Approximate values: calculated results with some random noise added.

When the Sr0.5Pb0.5Zr0.25Sn0.75O3/Sr0.5Pb0.5ZrO3 heterojunction on Sr0.5Pb0.5ZrO3(001) is treated with approximate dielectric-dependent hybrid+SOC, the VBM of Sr0.5Pb0.5Zr0.25Sn0.75O3 relative to Sr0.5Pb0.5ZrO3 is about -0.5 eV.
Going by approximate r2SCAN (VASP, relaxed), the segregation energy with respect to a bulk site for substitutional B on Ge site 3 of plane 4, with 1 Ge and 3 Si nearest neighbors, in sample 2 of an amorphous Ti0.50(Si,Ge)0.50 contact to Si0.5Ge0.5 should be about -0.65 eV.
For a system consisting of substitutional Bi on the As site at the In0.25Ga0.75As/GaAs(001) interface (1.56×10¹⁴ per cm²), the approximate r²SCAN ΔE_seg (In0.25Ga0.75As bulk → interface) is about 0.0 eV.
Entry for the in-film Sb-on-Si substitution with 5 Ti and 2 Si neighbours at the a-Ti0.50Si0.50-on-Si contact (site 22, wide sample 6): approximate r2SCAN (Ansatz, on VASP's structure, spin orbit: False) segregation energy with respect to a bulk site = about -0.5 eV.
Approximate r²SCAN puts the solute-vacancy binding energy (positive when binding is favorable) for migration of the Ti(Nb)–v(Nb) pair in Nb (Im-3m, bcc) at 0.2 eV.
Modelling Se_Ge in the film at the a-Ni0.50Ge0.50/Ge interface (sample 3, site 2, neighbors: 2 Ni, 3 Ge) with approximate r2SCAN (Ansatz, on VASP's structure), one finds that the segregation energy with respect to a bulk site is about -1.33 eV.
For an Al–Cr defect pair (Al(Si)–Cr(i)) in Si-I, the approximate HSE binding energy of the complex (positive = bound) for neutral pair from neutral constituents is about 1.93 eV.
Checked the approximate HSE migration barrier in the (0 0 1) plane for interstitial vanadium diffusion in BN (P6_3/mmc, hexagonal, +2 charge state, unpaired electrons: 3) and got about 1.5 eV.
The energy of an interstitial in bulk Si relative to the main interface site obtained with approximate r²SCAN for the Si0.5Ge0.5/Si(110) heterojunction with Br incorporated interstitially at the interface (1.19×10¹⁴ per cm²) (remark: another sort of site lies lower; the alloy is an ordered stand-in) is 0.2 eV.
For the binding energy of the complex (positive = bound) for v(O)[0] + H(i)[-] ⇌ (v(O)-H(i))[-] of a vacancy–H defect pair (v(O)–H(i)) in theta-Al2O3 (C2/m), approximate HSE yields 0.15 eV.
The short answer is that the approximate r²SCAN binding energy of the complex (positive = bound) for Al(B)[0] + v(N)[0] ⇌ (Al(B)-v(N))[0] for an Al–vacancy defect pair (Al(B)–v(N)) in h-BN is about 2.71 eV.
What does approximate r²SCAN give for the E(d = 4.41 Å) − E(nearest pair) for q = 0 (lowest found) of an oxygen–tin divacancy (v(O)–v(Sn)) in α-SnO (P4/nmm)? 0.12 eV.
The approximate r2SCAN+rVV10 with HSE06 band edges prediction for the CBM of LaOBr relative to Mo0.75W0.25Te2 of LaOBr on Mo0.75W0.25Te2 is 1.7 eV.
This section concerns the Ta3N5 (110)/Pd (001) interface (remark: this method failed its lab check), whose work of separation W_sep in approximate r2SCAN+rVV10 is about 2.1 J m⁻².
